Estimates, from a fitted model

# ML-estimated heat of formation [eV/atom]; ML-estimated linear thermal expansion coefficient [10⁻⁶/K]; ML-estimated polycrystalline Young's modulus [gigapascals]; ML-estimated mean atomic volume [Å³]; ML-estimated bulk modulus [GPa]
CsYF4, -3.98 19 49.9 18.49 42.5
Ho3Ir5 (space group Cmcm, No. 63), -0.74 9 189 17.99 188
Nd2Ge2O7 (neodymium pyrogermanate), -2.90 8 148 13.26 133
TeCl2 (tellurium dichloride) (space group Pnma, No. 62), -0.51 28 21.1 29.7 15.3
H4O6SSr, -1.75 23 38.8 10.72 40.8
SmCo0.9Ca0.1O2.982, -2.67 10 228 10.82 181
BrIr0.14Cu1.86, -0.30 21 42.2 19.10 47.7
MnCr2Ge4, -0.10 17 162 14.48 106